ML-HSE06+D3 predicts that NbIn31P32 (space group P-43m) has a formation energy of -0.29 eV per atom.

ML-r2SCAN+rVV10 gives hexagonal Ba₃TaSb₃Te₁₁ (space group No. 186) (remark: without LO-TO splitting) a highest-frequency Γ mode without LO–TO splitting of 203 cm^-1.

an ML model of the study of a defect (r2SCAN, against HSE06's band edges) gives the Si_Ga defect in monoclinic SrGa₂O₄ (space group No. 14) (remark: further charges may be stable) a defect formation energy for a midgap Fermi level, minimized over the allowed atomic chemical potentials of -0.92 eV.

ML-HSE06 with spin–orbit coupling gives the InₓAl₁₋ₓP (x = 0.0625)/InSb heterojunction, pseudomorphic on GaSb(001) (remark: this method failed a lab check) a band offset VBM(first layer) − VBM(second layer) of -1.23 eV.

ML-r2SCAN+rVV10 gives rhombohedral CsNaReS₄ (space group No. 160) a rigidity modulus of 7.3 GPa.

ML-r2SCAN+rVV10 gives amorphous Sr89Zr11 oxynitride with 16% N (remark: a learned potential made the glass) a gravimetric density of 4.46 g cm⁻³.

ML-r²SCAN predicts that V on GaSb(001) has an interface energy of 0.66 J m⁻².

ML-r²SCAN predicts that a Si₃Tc/HfO₂ stack (remark: a learned potential made the glass) has an unrelaxed work of adhesion of 1.75 J m⁻².

ML-r²SCAN gives cubic Th₃GeO₈(100) surface (space group No. 215) a γ_surf of 1.30 J m⁻².

ML-LDA predicts that orthorhombic Mn₂NiP (space group No. 63) has an estimated energy gap of 0.00 eV.

ML-r²SCAN predicts that La3CoRu (space group P2/m) has an estimated energy gap of 0.00 eV.

ML-r2SCAN+rVV10 with HSE06 band edges predicts that SrTiO₃(100) (Pm-3m) contacted by Mg(10-11) (P6₃/mmc) (remark: this method failed a lab check) has an n-type SBH of 0.10 eV.

ML-r²SCAN predicts that orthorhombic Ta₅Mo₄B₂(130) surface (space group No. 65) has an E_vac − E_F of 4.33 eV.

ML-r2SCAN+rVV10 gives amorphous Ti57Zr33Si10 oxide (remark: a learned potential made the glass) a gravimetric density of 4.30 g cm⁻³.

ML-r²SCAN predicts that cubic Na₃Cu₃Sb₂S₆(110) surface (space group No. 217) has a γ_surf of 0.35 J m⁻².

ML-r²SCAN predicts that rhombohedral Na₂SrGeS₄ (space group No. 161) has a r2SCAN electronic dielectric constant of 4.16.

ML-r²SCAN gives rhombohedral Al₃IrO₆ (space group No. 146) (temperature: 300) a κ_L (avg., isotopically pure, 300 K, r2SCAN-BTE) of 24.7 W/m-K.

ML-r²SCAN gives the (001) surface of MgZrTe2Pd14 (space group P4/mmm) a γ_surf of 0.98 J m⁻².

an ML model of a dielectric-dependent hybrid with spin–orbit coupling gives the β-AlₓIn₁₋ₓGaO₃ (x = 0.75)/β-(AlₓGa₁₋ₓ)₂O₃ (x = 0.625) heterojunction, pseudomorphic on β-Ga₂O₃(−201) (remark: this method failed a lab check) a band offset CBM(second layer) − CBM(first layer) of 0.49 eV.

ML-r²SCAN predicts that an Au₃La/HfO₂ stack (remark: a learned potential made the glass; this method failed a lab check) has an EWF of 3.61 eV.

ML-r2SCAN with hybrid band edges gives a TiₓZr₁₋ₓO₂ (x = 0.8)/1L MoS₂ stack (remark: a learned potential made the glass; this method failed a lab check) a conduction band discontinuity (insulator relative to the semiconductor) of 0.60 eV.

ML-r²SCAN gives a V₃Lu/Al₂O₃ stack (remark: a learned potential made the glass; this method failed a lab check) an EWF of 3.42 eV.

ML-r²SCAN predicts that the F_O defect in tetragonal ZrSiO₄ (space group No. 141) (remark: further charges may be stable) has an acceptor level (0/−) above E_v of 5.77 eV.

ML-r²SCAN gives a Ni₅Ga₃/3C-SiC(110) Schottky contact an interface energy of 1.91 J m⁻².

ML-r²SCAN predicts that orthorhombic Dy₄BaS₂(130) surface (space group No. 63) has a γ_surf of 0.70 J m⁻².

ML-r²SCAN gives hexagonal Ga₆PtGe (space group No. 187) a bulk modulus B of 85 GPa.

ML-r²SCAN gives trigonal Ta₂TiN₃(10-12) surface (space group No. 164) an adsorption energy E_ads of F at the r2SCAN level of -2.24 eV.

ML-r2SCAN+rVV10 with HSE06 band edges gives P-4m2 AlGaAs2(112) [zincblende (110)] on Pn-3m SiC2N4(100) a band offset VBM(film) − VBM(substrate) of 1.87 eV.

ML-r²SCAN predicts that rhombohedral BaZr₆Co₃Ge₈ (space group No. 166) has a bulk modulus B of 104 GPa.

ML-r²SCAN predicts that the neutral Va_V defect in hexagonal V₄Al₃C₂ (space group No. 187) (V-rich growth conditions) has a formation enthalpy of 3.09 eV.

ML-DD-RSH-CAM predicts that the Fe_In defect in cubic ordered In₀.₇₅Al₀.₂₅As (space group No. 215) (remark: further charges may be stable) has a donor level (+/0) above E_v of 0.01 eV.

ML-r2SCAN+rVV10 predicts that Pm-3m Ni3Ge(111) on P-3m1 Mg3Sb2(0001) (remark: this method failed a lab check) has an ideal work of separation (W_sep) of 1.63 J m⁻².